Compound & Theory & Remark & Formation energy relative to the pure elements [eV atom⁻¹] \\
\hline
amorphous La$_{0.92}$Hf$_{0.05}$Zr$_{0.03}$O$_{1.54}$ & ML-r²SCAN+rVV10 & a learned potential made the glass & -3.68 \\
amorphous Co$_{0.82}$Bi$_{0.09}$Fe$_{0.09}$ & ML-r2SCAN & a learned potential made the glass & 0.17 \\
amorphous Zn44In43Ga13 oxide & ML-r²SCAN+rVV10 & a learned potential made the glass & -1.71 \\
amorphous Si$_{0.03}$Sb$_{0.06}$Te$_{0.91}$ & ML-r²SCAN+rVV10 & a learned potential made the glass & 0.11 \\
amorphous Hf$_{0.49}$Zr$_{0.27}$La$_{0.16}$Al$_{0.08}$O$_{1.88}$ & ML-r²SCAN+rVV10 & a learned potential made the glass & -3.70 \\
amorphous Sn62In24Al14 oxide & ML-r²SCAN+rVV10 & a learned potential made the glass & -1.93 \\
amorphous SiSrO$_{x}$N$_{y}$ (Si:Sr = 84:16, O:N = 61:39) & ML-r²SCAN+rVV10 & a learned potential made the glass & -2.23 \\
amorphous La$_{0.53}$Nb$_{0.47}$O$_{1.97}$ & ML-r²SCAN+rVV10 & a learned potential made the glass & -3.39 \\
amorphous Zn$_{0.75}$Sn$_{0.22}$Al$_{0.03}$O$_{1.235}$ & ML-r²SCAN+rVV10 & a learned potential made the glass & -1.67 \\
amorphous Y77W23 oxide & ML-r²SCAN+rVV10 & a learned potential made the glass & -3.43 \\
amorphous Ge$_{0.43}$Sb$_{0.44}$Te$_{0.13}$ & ML-r²SCAN+rVV10 & a learned potential made the glass & 0.14 \\
amorphous Al60Nb22Co18 oxide & ML-r²SCAN+rVV10 & a learned potential made the glass & -2.92 \\
amorphous Si$_{0.04}$Se$_{0.51}$S$_{0.45}$ & ML-r²SCAN+rVV10 & a learned potential made the glass & 0.04 \\
amorphous Ga$_{0.48}$Sn$_{0.39}$B$_{0.13}$O$_{1.695}$ & ML-r²SCAN+rVV10 & a learned potential made the glass & -1.93 \\
amorphous Al$_{0.92}$Ta$_{0.08}$O$_{1.58}$ & ML-r²SCAN+rVV10 & a learned potential made the glass & -3.21 \\
amorphous Sb$_{0.12}$Te$_{0.27}$Se$_{0.32}$S$_{0.29}$ & ML-r²SCAN+rVV10 & a learned potential made the glass & 0.03 \\
amorphous Mg$_{0.43}$Te$_{0.33}$Se$_{0.24}$ & ML-r²SCAN+rVV10 & a learned potential made the glass & -0.91 \\
amorphous Ti71Si29 at 2.645 g/cm³ & ML-r²SCAN+rVV10 & a learned potential made the glass & -0.25 \\
amorphous SiCaBO$_{x}$N$_{y}$ (Si:Ca:B = 64:23:13, O:N = 68:32) & ML-r²SCAN+rVV10 & a learned potential made the glass & -2.38 \\
amorphous Sb27Ti6Se67 & ML-r²SCAN+rVV10 & a learned potential made the glass & -0.24 \\
amorphous Hf57W25Si18 oxide & ML-r²SCAN+rVV10 & a learned potential made the glass & -3.10 \\
amorphous Si$_{0.51}$Na$_{0.3}$B$_{0.19}$O$_{1.455}$ & ML-r²SCAN+rVV10 & a learned potential made the glass & -2.74 \\
amorphous W$_{0.51}$Ta$_{0.49}$ & ML-r2SCAN & a learned potential made the glass & 0.29 \\
amorphous Si68Y24Hf8 oxynitride with 20% N & ML-r²SCAN+rVV10 & a learned potential made the glass & -2.82 \\
amorphous Al$_{0.87}$Nb$_{0.13}$O$_{1.63}$ & ML-r²SCAN+rVV10 & a learned potential made the glass & -3.17 \\
amorphous Na$_{0.45}$Ta$_{0.32}$Si$_{0.23}$O$_{1.485}$ & ML-r²SCAN+rVV10 & a learned potential made the glass & -2.77 \\
amorphous Hf$_{0.76}$Y$_{0.19}$Sc$_{0.05}$O$_{1.88}$ & ML-r²SCAN+rVV10 & a learned potential made the glass & -3.77 \\
amorphous Si$_{0.42}$Ge$_{0.38}$Na$_{0.2}$O$_{1.7}$ & ML-r²SCAN+rVV10 & a learned potential made the glass & -2.37 \\
amorphous Hf$_{0.38}$Al$_{0.36}$Mg$_{0.26}$O$_{1.56}$ & ML-r²SCAN+rVV10 & a learned potential made the glass & -3.39 \\
amorphous Zr$_{0.46}$La$_{0.31}$Hf$_{0.14}$Y$_{0.09}$O$_{1.8}$ & ML-r²SCAN+rVV10 & a learned potential made the glass & -3.75 \\
amorphous Sn$_{0.41}$In$_{0.31}$Ga$_{0.28}$O$_{1.71}$ & ML-r²SCAN+rVV10 & a learned potential made the glass & -1.82 \\
amorphous Zr45Bi36Te19 oxide & ML-r²SCAN+rVV10 & a learned potential made the glass & -2.39 \\